ML estimates for known or invented materials.

KP4N7 in Pnma was studied in ML-r2SCAN, where its electron polaron binding energy equals 173 meV.

A fluorine-on-oxygen substitution (F(O)) in Sr3GeO5 in P4/ncc (growth conditions giving the lowest defect formation energy) was studied in ML-r²SCAN with HSE06 band edges (remark: further charges may be stable), where its formation energy at the VBM for charge state -1 equals 5.6 eV.

the iron tin germanide FeSnGe in Pc was studied in ML-r2SCAN, where its Q_LSP (−ε′/ε″) at 633 nm equals 0.0.

GeTaMoO6 in Pc was studied in ML-r²SCAN+U, where its log-log slope of magnetic moment versus volume equals 0.2.